| Compound | Symmetry | Method | Workfunction [eV] |
|---|---|---|---|
| (0001) Y2Cu6Ga surface | P-3m1, trigonal | ML-r²SCAN | 3.58 |
| (131) Ni5BiO6 surface | C2/m, monoclinic | ML-r²SCAN | 3.83 |